Task: estimate the ML-DFT-r2SCAN result for Er4Mg4Ni5Sn2Au3 (I4mm).
Answer: incompressibility 91 GPa

Task: estimate the ML-DFT-r2SCAN result for Zr8ZnRh5 (I-4, no. 82).
Answer: incompressibility 135 GPa

Task: estimate the ML-DFT-r2SCAN result for Y18In21Ga2Ag3 (Cmmm).
Answer: incompressibility 64 GPa

Q: What does ML-DFT-r2SCAN give for NaBi(SO4)2 (P2_1/m, no. 11)?
A: The incompressibility is 37.1 GPa.

Q: What does ML-r2SCAN+rVV10 give for Nb3SeP3 (Cm, no. 8)?
A: The incompressibility is 138 GPa.

Q: What does ML-r2SCAN+rVV10 give for ZrTiNb3In (P4mm)?
A: The incompressibility is 134 GPa.

Task: estimate the ML-r2SCAN+rVV10 result for AgCuHgTiSe4 (I-4, no. 82).
Answer: incompressibility 60 GPa

Task: estimate the ML-r2SCAN+D4 result for Cr2SnC3O14 (P2_12_12_1, no. 19).
Answer: incompressibility 28.7 GPa